Machine-learning estimates, not calculations

ZrIr3 (100) (Pm-3m)/MoO2 (100) (P42/mnm) junction
functional: ML-r²SCAN+rVV10
work of separation: 2.65 J/m²

LaYO3 (001) (Pnma)/InGaAs2 (112) (P-4m2) [zincblende (110)] junction
functional: ML-r²SCAN+rVV10
work of separation: 1.28 J/m²